Values estimated by a neural network for materials that may not exist (not first-principles results)

When the In₀.₈₇₅Ga₀.₁₂₅As/In₀.₃₇₅Ga₀.₆₂₅Sb heterojunction (substrate: GaSb(001)) is calculated with ML-HSE06+SOC (remark: this method failed a lab check), the conduction band step from In₀.₈₇₅Ga₀.₁₂₅As to In₀.₃₇₅Ga₀.₆₂₅Sb is 0.78 eV.
When the Al₀.₅₆₂₅Ga₀.₄₃₇₅As₀.₀₆₂₅Sb₀.₉₃₇₅/AlAs heterojunction (substrate: InAs(001)) is calculated with ML-HSE06+SOC (remark: this method failed a lab check), the conduction band step from Al₀.₅₆₂₅Ga₀.₄₃₇₅As₀.₀₆₂₅Sb₀.₉₃₇₅ to AlAs is -0.58 eV.
We ran ML-HSE06+SOC on Al0.8125Ga0.1875P/In0.1875Ga0.8125As0.75P0.25 on In0.875Al0.125P(001) (remark: this method failed a lab check) and found that its conduction band step from Al₀.₈₁₂₅Ga₀.₁₈₇₅P to In₀.₁₈₇₅Ga₀.₈₁₂₅As₀.₇₅P₀.₂₅ is -0.02 eV.
When the Si₀.₆₅₆₂₅Ge₀.₃₄₃₇₅/In₀.₄₃₇₅Ga₀.₅₆₂₅P heterojunction (substrate: Si₀.₃₇₅Ge₀.₆₂₅(001)) is calculated with ML-HSE06+SOC (remark: this method failed a lab check), the conduction band step from Si₀.₆₅₆₂₅Ge₀.₃₄₃₇₅ to In₀.₄₃₇₅Ga₀.₅₆₂₅P is 0.47 eV.
When the Al₀.₅₆₂₅Ga₀.₄₃₇₅P/Al₀.₆₈₇₅Ga₀.₃₁₂₅As₀.₃₇₅P₀.₆₂₅ heterojunction (substrate: GaAs(001)) is calculated with ML-HSE06+SOC (remark: this method failed a lab check), the conduction band step from Al₀.₅₆₂₅Ga₀.₄₃₇₅P to Al₀.₆₈₇₅Ga₀.₃₁₂₅As₀.₃₇₅P₀.₆₂₅ is 0.10 eV.
We ran ML-HSE06+SOC on the Hg₀.₂₅Cd₀.₆₈₇₅Mg₀.₀₆₂₅Te/InSb heterojunction (substrate: In₀.₇₅Al₀.₂₅Sb(001)) (remark: this method failed a lab check) and found that its conduction band step from Hg₀.₂₅Cd₀.₆₈₇₅Mg₀.₀₆₂₅Te to InSb is -0.22 eV.
We ran ML-HSE06+SOC on Si/Si0.875Ge0.125 on InP(001) (remark: this method failed a lab check) and found that its conduction band step from Si to Si₀.₈₇₅Ge₀.₁₂₅ is 0.07 eV.
We ran ML-HSE06+SOC on the In₀.₅₆₂₅Ga₀.₄₃₇₅As/In₀.₆₈₇₅Al₀.₃₁₂₅As₀.₅₆₂₅P₀.₄₃₇₅ heterojunction (substrate: In₀.₂₈Ga₀.₇₂As(001)) (remark: this method failed a lab check) and found that its conduction band step from In₀.₅₆₂₅Ga₀.₄₃₇₅As to In₀.₆₈₇₅Al₀.₃₁₂₅As₀.₅₆₂₅P₀.₄₃₇₅ is 0.47 eV.